A fitted model's guesses (not first-principles results):

crystal	space group	functional	remark	highest phonon wavenumber at q = 0 (without LO–TO splitting) [cm-1]
monoclinic LuNbO4	P21, monoclinic	ML-HSEsol	without LO-TO splitting	848